Values estimated by a neural network (not first-principles results)

Formula  Space group  Case  Method  Remark  Result
GeLi3MnO6  P2_1/m  -  ML-HSE06  -  predicted band gap 2.03 eV
SrGeO3/NaSbO3 interface (substrate: NdGaO3(001))  -  -  an ML model of a dielectric-dependent hybrid + spin-orbit coupling  this method failed a lab check  hole barrier from the first layer into the second 1.00 eV
AlMgSi  P4/nmm  -  ML-r²SCAN  without LO-TO splitting  highest zone-center phonon 374 cm-1
Cu2ZnSnSe4(100) (I-4) grown on Ba3As2O8(0001) (R-3m)  -  -  ML-r²SCAN+rVV10 with HSE06 band edges  -  valence offset (film less substrate) 0.33 eV
Cr6Ge2NNi3W3  Pm  -  ML-r²SCAN, from the Fermi surface  -  mean plasma frequency 1.73 eV
CaBeSi2P4  I-4  C on P's site  ML-r²SCAN with HSE06 band edges  further charges may be stable  transition level above valence band (0/-1) 0.17 eV
Nb2GaC(0001) (P6_3/mmc) grown on PrOBr(001) (P4/nmm)  -  -  ML-r²SCAN+rVV10  this method failed a lab check  work of separation 0.77 J/m²
BaGa2As2  P4/mmm  As and Ga on each other's sites, charge: 0  ML-r²SCAN  -  energy to exchange two nearby atoms 1.88 eV
Al2O3  R-3c  Ti substituting for Al (Ti_Al)  ML-PBE0  further charges may be stable  transition level above valence band (+1/0) 4.40 eV
Fm-3m RbH(110) on I-42d CuInSe2(101)  -  -  ML-r²SCAN+rVV10 with HSE06 band edges  -  valence offset (film less substrate) -0.99 eV
Sr3InTaO7  I4mm  -  ML-r²SCAN+U and HSE06  -  electronic permittivity 3.70
GeSiSn4V2  P4_2/mmc  (111) surface  ML-r²SCAN  -  work function 4.28 eV